{"compound": "CsBaVSe4", "space_group": "Pnma", "method": "ML-r2SCAN+SOC", "SOC-induced spin-splitting parameter α (conduction band) [eV Å]": 0.0000}